Estimated by a model fitted to DFT

{"formula": "diamond cubic Si", "sg": "Fd-3m", "case": "Sb on Si's site next to Zn on Si's site", "xc": "surrogate HSE06", "binding energy (positive if they attract) (Fermi level at mid-gap) [eV]": 1.14}
{"formula": "wurtzite BeO", "sg": "P63mc", "case": "S on O's site next to S on O's site", "xc": "ML-estimated HSE06", "binding energy (positive if they attract) (S_O(+1) + S_O(+1) → S_O–S_O(+2)) [eV]": 1.14}
{"formula": "cubic Sc₂O₃", "sg": "Ia-3", "case": "complex formed by Ga on the O site and a Fe interstitial defect (Ga_O–Feᵢ)", "xc": "surrogate HSE06", "binding energy (positive if they attract) (Ga_O(-2) + Fe_i(0) → Ga_O–Fe_i(-2)) [eV]": 1.02}
{"formula": "β-Ga2O3", "sg": "C2/m", "case": "Fe on Ga's site next to Ti on Ga's site", "xc": "surrogate HSE06", "binding energy (positive if they attract) (Fermi level at the conduction band's bottom) [eV]": 0.04}
{"formula": "AlN", "case": "complex formed by As on the N site and Si on the Al site (As_N–Si_Al)", "xc": "ML-predicted HSE06", "binding energy (positive if they attract) (As_N(0) + Si_Al(-1) → As_N–Si_Al(-1)) [eV]": 1.28}
{"formula": "hexagonal La₂O₃", "case": "complex formed by P on the La site and Sc on the La site (P_La–Sc_La)", "xc": "surrogate HSE06", "binding energy (positive if they attract) (P_La(-2) + Sc_La(0) → P_La–Sc_La(-2)) [eV]": 0.36}
{"formula": "monoclinic HfO2", "sg": "P21/c", "case": "C on O's site next to Cd on Hf's site", "xc": "ML-predicted HSE06", "binding energy (positive if they attract) (C_O(-1) + Cd_Hf(-2) → C_O–Cd_Hf(-3)) [eV]": -0.19}
{"formula": "2H-WSe2", "sg": "P63/mmc", "case": "Ca on W's site next to Mg on W's site", "xc": "ML-estimated HSE06", "binding energy (positive if they attract) (Ca_W(0) + Mg_W(0) → Ca_W–Mg_W(0)) [eV]": 1.76}